Surrogate-model predictions

Formula  Functional  Remark  Result
monoclinic Ni3Sn4 (20-1)/hexagonal HfB2 (10-11) interface  surrogate r²SCAN+rVV10  -  ideal work of separation (W_sep) 2.66 J/m^2
orthorhombic SrRuO3 (100)/cubic CdSe (110) interface  surrogate r²SCAN+rVV10  this method failed a lab check: work of separation  ideal work of separation (W_sep) 0.97 J/m^2
film of Ir (111) on MgF2 (100) (rutile type)  surrogate r²SCAN+rVV10  this method failed a lab check: a work of adhesion's change between two substrates  separation work 0.44 J/m^2
P-3m1 PtSe2(0001) on F-43m ZnS(111)A  surrogate r²SCAN+rVV10  this method failed a lab check: work of separation  ideal work of separation (W_sep) 0.4 J/m^2
tetragonal TiAl3 (101)/rhombohedral InBO3 (10-14) interface  surrogate r²SCAN+rVV10  this method failed a lab check: work of separation  ideal work of separation (W_sep) 1.96 J/m^2
trigonal Ti6O (10-10)/tetragonal Zr2Ni (110) interface  surrogate r²SCAN+rVV10  -  ideal work of separation (W_sep) 4.01 J/m^2
orthorhombic LaRh (001)/hexagonal VB2 (10-12) interface  surrogate r²SCAN+rVV10  -  ideal work of separation (W_sep) 2.97 J/m^2
trigonal Ta2C (0001)/cubic ScPt (111) interface  surrogate r²SCAN+rVV10  -  ideal work of separation (W_sep) 3.83 J/m^2
Pm-3n Nb3Pt(100) on Fm-3m BaF2(111)  surrogate r²SCAN+rVV10  this method failed a lab check: work of separation  ideal work of separation (W_sep) 1.05 J/m^2
bcc K (100)/B2 TiTc (100) interface  surrogate r²SCAN+rVV10  -  ideal work of separation (W_sep) 1.08 J/m^2
film of Ni (001) on WB (110) (α-MoB type)  surrogate r²SCAN+rVV10  this method has passed no lab check, and failed one on pairs that react  separation work 4.32 J/m^2
tetragonal AgLaOS (001)/cubic ScPdSb (100) interface  surrogate r²SCAN+rVV10  -  ideal work of separation (W_sep) 1.63 J/m^2
B2 HoRh (111)/cubic Cs2PtCl6 (111) interface  surrogate r²SCAN+rVV10  this method failed a lab check: work of separation  ideal work of separation (W_sep) 1.44 J/m^2
hexagonal AlB2 (0001)/antifluorite Be2C (111) interface  surrogate r²SCAN+rVV10  this method failed a lab check: work of separation  ideal work of separation (W_sep) 1.75 J/m^2
orthorhombic NiGe (001)/cubic PrN (100) interface  surrogate r²SCAN+rVV10  this method failed a lab check: work of separation  ideal work of separation (W_sep) 1.45 J/m^2
orthorhombic BaTiO3 (100)/tetragonal La2O2Te (101) interface  surrogate r²SCAN+rVV10  -  ideal work of separation (W_sep) 1.7 J/m^2
cubic LaSn3 (111)/4H-CdBr2 (0001) interface  surrogate r²SCAN+rVV10  this method failed a lab check: work of separation  ideal work of separation (W_sep) 0.38 J/m^2
trigonal Ti3O (10-10)/rhombohedral MgCN2 (01-12) interface  surrogate r²SCAN+rVV10  this method failed a lab check: work of separation  ideal work of separation (W_sep) 1.2 J/m^2
trigonal La2O3 (01-11)/rhombohedral InSe (0001) interface  surrogate r²SCAN+rVV10  -  ideal work of separation (W_sep) 0.39 J/m^2
film of Ca (001) on Sc2Si2O7 (110) (thortveitite type)  surrogate r²SCAN+rVV10  this method failed a lab check: a work of adhesion's change between two substrates  separation work 0.97 J/m^2
cubic Co2MnSi (111)/hexagonal Ru (10-10) interface  surrogate r²SCAN+rVV10  -  ideal work of separation (W_sep) 4.84 J/m^2
tetragonal FePd (001)/orthorhombic GeAsSe (001) interface  surrogate r²SCAN+rVV10  this method failed a lab check: work of separation  ideal work of separation (W_sep) 1.63 J/m^2
Al(001) on MgTiO3(10−14) (ilmenite structure)  surrogate r²SCAN+rVV10  this method failed a lab check: a work of adhesion's change between two substrates  separation work 1 J/m^2
TiO2 (100) [P42/mnm]/orthorhombic PbCl2 (100) interface  surrogate r²SCAN+rVV10  -  ideal work of separation (W_sep) 0.47 J/m^2
bcc Na (100)/monoclinic Y2Si2O7 (110) interface  surrogate r²SCAN+rVV10  this method failed a lab check: work of separation  ideal work of separation (W_sep) 0.5 J/m^2
hexagonal La10Si8O3 (10-10)/apatite Ca5P3O12F (10-11) interface  surrogate r²SCAN+rVV10  this method failed a lab check: work of separation  ideal work of separation (W_sep) 0.95 J/m^2
P42/mnm MoO2(100) on Fm-3m NiSi2(110)  surrogate r²SCAN+rVV10  -  ideal work of separation (W_sep) 1.34 J/m^2
tetragonal Ta2Si (211)/cubic CsH (100) interface  surrogate r²SCAN+rVV10  this method failed a lab check: work of separation  ideal work of separation (W_sep) 0.95 J/m^2
Pnma NaMgF3(001) on P2/c Lu2WO6(001)  surrogate r²SCAN+rVV10  -  ideal work of separation (W_sep) 1.45 J/m^2
rhombohedral GaF3 (01-12)/aragonite-type LaBO3 (101) interface  surrogate r²SCAN+rVV10  -  ideal work of separation (W_sep) 1.14 J/m^2
hexagonal Zr (0001)/WC-type ZrTe (10-11) interface  surrogate r²SCAN+rVV10  -  ideal work of separation (W_sep) 2.75 J/m^2
hexagonal La (0001)/fcc Rh (100) interface  surrogate r²SCAN+rVV10  -  ideal work of separation (W_sep) 4.45 J/m^2